Machine-learning estimates, not calculations

estimated r²SCAN+rVV10 gives Cmc2<sub>1</sub> Bi<sub>2</sub>GeO<sub>5</sub>(100) covered by P6<sub>3</sub>/mmc Co(10-10) (remark: this method failed a lab check: work of separation) a work of separation W<sub>sep</sub> of 1.9 J/m2.
estimated r²SCAN+rVV10 predicts that Im-3m Cr(110) covered by C2/m TaAs<sub>2</sub>(20-1) has a work of separation W<sub>sep</sub> of 3.2 J/m2.
estimated r²SCAN+rVV10 predicts that P6<sub>3</sub>mc GaN(10-10) covered by Cmcm ScGe<sub>2</sub>(010) (remark: this method failed a lab check: work of separation) has a work of separation W<sub>sep</sub> of 2.1 J/m2.
estimated r²SCAN+rVV10 gives Pnma GeS(100) covered by Im-3m Li(100) (remark: this method failed a lab check: work of separation) a work of separation W<sub>sep</sub> of 1 J/m2.